These notes report only estimates from a machine-learned model of what the named methods would give, not calculations or measurements. Some random noise has been added.

The binding energy (drop in energy from two distant neutral defects to one neutral pair) that estimated HSE06 assigns to the nearest-neighbour configuration of Si occupying one Te site and P occupying one Te site in zinc-blende CdTe is -0.13 eV.
Here the neutral binding energy (referenced to the two isolated neutral defects, positive if pairing is favoured) for GaSb containing a single O atom replacing Sb and the H-on-Sb substitution as nearest neighbours is given by estimated HSE06 as about 1.1 eV.
Evaluating the binding energy (neutral pair relative to its separate neutral parts, positive if bound) for interstitial Ta and the Bi-on-N substitution side by side in cubic BN with estimated HSE06 gives 0.5 eV.
The estimated HSE06 number for the pairing energy (isolated neutral defects minus neutral pair, positive if bound) of the nearest-neighbour configuration of one Mn atom in an interstitial position and one Y atom in place of a host Ga atom in zinc-blende GaSb is 0.5 eV.
Here the pair binding energy (neutral charge states, negative if unbound) for Zn substituting for Mo immediately neighbouring Zn substituting for Mo in bulk 2H-MoS2 is given by estimated HSE06 as 0.7 eV.
At the estimated HSE06 level, the pair dissociation energy (energy needed to split the neutral pair into isolated neutral defects) for a single Co interstitial captured by the N vacancy in bulk hexagonal BN is 5.57 eV.
Density functional theory with estimated HSE06 puts the binding energy (cost of moving the two defects far apart, all species neutral) for a pair of adjacent defects in wurtzite AlN comprising one Na atom in an interstitial position and Se substituting for N at 0.5 eV.
For the N vacancy and the Mn-on-N substitution in adjacent positions in the Si2N2O (Cmc21) lattice, the pair stabilization energy (energy saved by combining two neutral defects into a neutral complex) at the estimated HSE06 level of theory is 2.2 eV.
For interstitial Mn with Be on the Ge sublattice as its nearest neighbour in GeO2 (P3121) (remark: all defects neutral), estimated HSE06 gives the defect-pair binding energy as about 6.6 eV.
Property: defect-defect binding energy; system: a single C atom replacing Zn next to Sr at a site normally held by Zn in ZnS (remark: all defects neutral); estimated HSE06 value: about 1.1 eV.
The estimated HSE06 data give the defect-pair binding energy for the 1NN complex of a single H interstitial with one Al atom in place of a host In atom in InP (F-43m) (remark: all defects neutral) as 0.4 eV.
Within estimated HSE06, the pair binding energy (energy of the isolated neutral defects minus that of the neutral pair) for the product of interstitial Pd falling into a vacancy left by a missing N atom in wurtzite GaN comes to 4.6 eV.
If you need the pair stabilization energy (energy saved by combining two neutral defects into a neutral complex) for one Co atom in an interstitial position and one Sr atom in place of a host W atom in adjacent positions in the bulk 2H-WS2 lattice, estimated HSE06 gives 1.06 eV.
In the estimated HSE06 description of an extra Na atom between lattice sites immediately neighbouring the Ti interstitial in fluorite CeO2, the binding energy (cost of moving the two defects far apart, all species neutral) is 1.3 eV.
With the estimated HSE06 functional, the binding energy (energy released when two neutral defects form a neutral pair) for a pair of adjacent defects in CdTe (F-43m) comprising Co substituting for Cd and the O-on-Te substitution works out to 0.1 eV.
